Estimates, from a fitted model

Columns: ML-estimated enthalpy of formation [eV/atom]; ML-estimated nanoindentation hardness [HV]; ML-estimated mean atomic volume [Å³]
Bi₁.₉₄In₀.₀₆Rh₃.₅S₂ = -0.39 362 18.61
As₃K₂YZn₂ = -0.76 306 25.3
Ga₈Mn₄Sc = -0.30 581 15.19
Ni₂Sn₃ = -0.25 427 18.23
Pd2NiAl = -0.57 367 13.41
CuO₄Sc₂ = -2.99 912 11.09
RbIBr2 = -1.12 41.3 37.8
C₃Zn₂ = 0.31 703 12.15
Ba₂HfO₄ = -3.52 642 16.78
ClF₃Se₂ = -1.13 110 20.3
Al₃CoDy₂ = -0.54 645 19.07
AsPd₈ (I4/mmm, tetragonal) = -0.18 244 14.88
CoGd = -0.17 252 20.1
CoSb₀.₆As₂.₃₂ = -0.25 800 18.35
Bi₂Ni = -0.02 222 23.3
Er₂O₆S = -3.05 472 11.85
Ca₃Fe₂O₆ = -2.61 609 12.43
Al₁₂Fe (I4/mmm, tetragonal) = -0.11 354 16.13
Br₃EuRb = -2.26 57 38.2
Cu0.92Co2.02Zn0.05S4 (Fd-3m) = -0.51 512 15.18
EuRh₃ = -0.38 245 16.95
GeYb = -0.81 325 22.5
Ce₅Sb₃ = -1.06 281 31.0
K₃Tl₁₁ = -0.14 47.7 31.1